Estimated by a model fitted to DFT

[ML-r2SCAN+rVV10] F-43m LiZnN(110) on Pnma LaInO3(100): work of interfacial separation = 1.4 J/m2
[ML-r2SCAN+rVV10] CuZn(110) on MgAl2O4(001) (spinel structure) (remark: this method failed a lab check: a work of adhesion's change between two substrates): work of separation (WoS) = 0.6 J/m2
[ML-r2SCAN+rVV10] TiC(100) (Fm-3m) with a La(111) (Fm-3m) overlayer: work of interfacial separation = 2.5 J/m2
[ML-r2SCAN+rVV10] Ca(001)/SrO-terminated cubic perovskite-structured SrTiO3(001) (remark: this method failed a lab check: a work of adhesion's change between two substrates): work of separation (WoS) = 0.6 J/m2
[ML-r2SCAN+rVV10] MnPS3(001) (C2/m) with a Sm(0001) (P63/mmc) overlayer (remark: this method failed a lab check: work of separation): work of interfacial separation = 2.1 J/m2
[ML-r2SCAN+rVV10] AuZn(100) (Pm-3m) with a Zr2Si(001) (I4/mcm) overlayer: work of interfacial separation = 3.6 J/m2
[ML-r2SCAN+rVV10] InF3(0001) (R-3c) with a Ti2AlN(0001) (P63/mmc) overlayer (remark: this method failed a lab check: work of separation): work of interfacial separation = 4.8 J/m2
[ML-r2SCAN+rVV10] YB12(100) (Fm-3m) with a Sb(0001) (R-3m) overlayer: work of interfacial separation = 1 J/m2
[ML-r2SCAN+rVV10] La2O3(0001) (P-3m1) with a Na2HgO2(001) (I4/mmm) overlayer: work of interfacial separation = 0.6 J/m2
[ML-r2SCAN+rVV10] SrO(100) (Fm-3m) with a LuIr2(100) (Fd-3m) overlayer (remark: this method failed a lab check: work of separation): work of interfacial separation = 1.9 J/m2
[ML-r2SCAN+rVV10] RbCaF3(110) (Pm-3m) with a GdScO3(100) (Pnma) overlayer: work of interfacial separation = 1.4 J/m2
[ML-r2SCAN+rVV10] Ima2 Ca2Al2O5(010) on R-3c PrAlO3(10-14): work of interfacial separation = 2.7 J/m2